Surrogate-model predictions

Ta$_3$B$_2$(110) [P4/mbm] with a HfH$_2$(101) [I4/mmm] overlayer; ML-estimated r2SCAN+rVV10; work of separation (WoS) 3.88 J/m^2
Ag$_2$SiS$_3$(001) [P2$_1$/c] with a WC(10$\bar{1}$0) [P$\bar{6}$m2] overlayer; ML-estimated r2SCAN+rVV10 (remark: this method failed a lab check: work of separation); work of separation (WoS) 0.9 J/m^2